Output of a DFT surrogate for possibly hypothetical materials:

ML-HSE06 + spin-orbit coupling run on Hg0.6875Mg0.3125Te/Hg0.6875Cd0.3125Te on CdTe(001) (remark: this method failed a lab check) finished: conduction band offset of Hg0.6875Cd0.3125Te with respect to Hg0.6875Mg0.3125Te = -0.29 eV
ML-HSE06 + spin-orbit coupling run on AlAs0.75Sb0.25/In0.5625Ga0.4375As0.125P0.875 heterojunction, (001) orientation, at the in-plane lattice constant of GaAs (remark: this method failed a lab check) finished: conduction band offset of In0.5625Ga0.4375As0.125P0.875 with respect to AlAs0.75Sb0.25 = -0.03 eV
ML-HSE06 + spin-orbit coupling run on In0.375Ga0.625As0.8125Sb0.1875/GaAs0.875Sb0.125 heterojunction, (001) orientation, at the in-plane lattice constant of In0.05Ga0.95As (remark: this method failed a lab check) finished: conduction band offset of GaAs0.875Sb0.125 with respect to In0.375Ga0.625As0.8125Sb0.1875 = 0.22 eV
ML-HSE06 + spin-orbit coupling run on GaAs0.8125Sb0.1875/GaAs0.375P0.625 heterojunction, (001) orientation, at the in-plane lattice constant of GaAs0.5Sb0.5 (remark: this method failed a lab check) finished: conduction band offset of GaAs0.375P0.625 with respect to GaAs0.8125Sb0.1875 = 0.22 eV
ML-HSE06 + spin-orbit coupling run on Ge0.875Sn0.125/Al0.1875Ga0.8125As0.3125P0.6875 heterojunction, (001) orientation, at the in-plane lattice constant of GaP (remark: this method failed a lab check) finished: conduction band offset of Al0.1875Ga0.8125As0.3125P0.6875 with respect to Ge0.875Sn0.125 = 0.42 eV
ML-HSE06 + spin-orbit coupling run on Al0.5Ga0.5As/In0.5625Ga0.4375As heterojunction, (001) orientation, at the in-plane lattice constant of GaAs (remark: this method failed a lab check) finished: conduction band offset of In0.5625Ga0.4375As with respect to Al0.5Ga0.5As = -0.79 eV
ML-HSE06 + spin-orbit coupling run on In0.0625Al0.875Ga0.0625As/Hg0.3125Zn0.6875S0.5Se0.5 on GaAs(001) (remark: this method failed a lab check) finished: conduction band offset of Hg0.3125Zn0.6875S0.5Se0.5 with respect to In0.0625Al0.875Ga0.0625As = -0.78 eV
ML-HSE06 + spin-orbit coupling run on GaN/Mg0.125Cd0.1875Zn0.6875O on GaN(0001) (remark: this method failed a lab check) finished: conduction band offset of Mg0.125Cd0.1875Zn0.6875O with respect to GaN = -0.66 eV
ML-HSE06 + spin-orbit coupling run on In0.6875Ga0.3125As0.875P0.125/In0.3125Al0.6875As heterojunction, (001) orientation, at the in-plane lattice constant of InP (remark: this method failed a lab check) finished: conduction band offset of In0.3125Al0.6875As with respect to In0.6875Ga0.3125As0.875P0.125 = 0.84 eV
ML-HSE06 + spin-orbit coupling run on In0.5Ga0.5As0.5P0.5/AlAs0.8125Sb0.1875 heterojunction, (001) orientation, at the in-plane lattice constant of GaAs (remark: this method failed a lab check) finished: conduction band offset of AlAs0.8125Sb0.1875 with respect to In0.5Ga0.5As0.5P0.5 = 0.16 eV
ML-HSE06 + spin-orbit coupling run on GaP0.1875Sb0.8125/In0.6875Al0.3125As0.4375P0.5625 heterojunction, (001) orientation, at the in-plane lattice constant of InP (remark: this method failed a lab check) finished: conduction band offset of In0.6875Al0.3125As0.4375P0.5625 with respect to GaP0.1875Sb0.8125 = -0.27 eV
ML-HSE06 + spin-orbit coupling run on Si0.8125Ge0.1875/Si0.875Ge0.125 heterojunction, (001) orientation, at the in-plane lattice constant of Si0.46875Ge0.53125 (remark: this method failed a lab check) finished: conduction band offset of Si0.875Ge0.125 with respect to Si0.8125Ge0.1875 = -0.05 eV
ML-HSE06 + spin-orbit coupling run on In0.0625Al0.9375P/GaAs on InP(110) (remark: this method failed a lab check) finished: conduction band offset of GaAs with respect to In0.0625Al0.9375P = -0.30 eV
ML-HSE06 + spin-orbit coupling run on CdTe/In0.5625Al0.4375As heterojunction, (001) orientation, at the in-plane lattice constant of GaSb (remark: this method failed a lab check) finished: conduction band offset of In0.5625Al0.4375As with respect to CdTe = -0.46 eV
ML-HSE06 + spin-orbit coupling run on Si0.125Ge0.875/Si0.0625Ge0.9375 heterojunction, (001) orientation, at the in-plane lattice constant of Si0.5Ge0.5 (remark: this method failed a lab check) finished: conduction band offset of Si0.0625Ge0.9375 with respect to Si0.125Ge0.875 = 0.01 eV
ML-HSE06 + spin-orbit coupling run on In0.125Ga0.875As/Al0.1875Ga0.8125As0.9375Sb0.0625 heterojunction, (001) orientation, at the in-plane lattice constant of AlAs0.875Sb0.125 (remark: this method failed a lab check) finished: conduction band offset of Al0.1875Ga0.8125As0.9375Sb0.0625 with respect to In0.125Ga0.875As = 0.25 eV
ML-HSE06 + spin-orbit coupling run on In0.875Ga0.125As/GaAs0.6875Sb0.3125 heterojunction, (001) orientation, at the in-plane lattice constant of InP (remark: this method failed a lab check) finished: conduction band offset of GaAs0.6875Sb0.3125 with respect to In0.875Ga0.125As = 0.46 eV
ML-HSE06 + spin-orbit coupling run on Al0.375Ga0.625As0.625P0.375/GaAs0.8125P0.1875 heterojunction, (110) orientation, at the in-plane lattice constant of Ge (remark: this method failed a lab check) finished: conduction band offset of GaAs0.8125P0.1875 with respect to Al0.375Ga0.625As0.625P0.375 = -0.24 eV
ML-HSE06 + spin-orbit coupling run on Hg0.5Zn0.5Se/In0.3125Al0.6875As heterojunction, (001) orientation, at the in-plane lattice constant of GaAs (remark: this method failed a lab check) finished: conduction band offset of In0.3125Al0.6875As with respect to Hg0.5Zn0.5Se = 1.13 eV
ML-HSE06 + spin-orbit coupling run on Al0.875Ga0.125As0.1875Sb0.8125/Al0.1875Ga0.8125Sb heterojunction, (001) orientation, at the in-plane lattice constant of In0.25Al0.75Sb (remark: this method failed a lab check) finished: conduction band offset of Al0.1875Ga0.8125Sb with respect to Al0.875Ga0.125As0.1875Sb0.8125 = -0.28 eV
ML-HSE06 + spin-orbit coupling run on In0.25Ga0.75As/In0.0625Al0.9375As heterojunction, (001) orientation, at the in-plane lattice constant of GaP (remark: this method failed a lab check) finished: conduction band offset of In0.0625Al0.9375As with respect to In0.25Ga0.75As = -0.12 eV
ML-HSE06 + spin-orbit coupling run on GaSb/In0.125Al0.6875Ga0.1875Sb heterojunction, (001) orientation, at the in-plane lattice constant of GaSb (remark: this method failed a lab check) finished: conduction band offset of In0.125Al0.6875Ga0.1875Sb with respect to GaSb = 0.43 eV
ML-HSE06 + spin-orbit coupling run on In0.0625Al0.1875Ga0.75Sb/In0.8125Ga0.1875As0.375Sb0.625 heterojunction, (001) orientation, at the in-plane lattice constant of InAs (remark: this method failed a lab check) finished: conduction band offset of In0.8125Ga0.1875As0.375Sb0.625 with respect to In0.0625Al0.1875Ga0.75Sb = -0.69 eV
ML-HSE06 + spin-orbit coupling run on In0.5Ga0.5As0.625P0.375/AlAs0.375Sb0.625 heterojunction, (001) orientation, at the in-plane lattice constant of In0.375Ga0.625As (remark: this method failed a lab check) finished: conduction band offset of AlAs0.375Sb0.625 with respect to In0.5Ga0.5As0.625P0.375 = 0.55 eV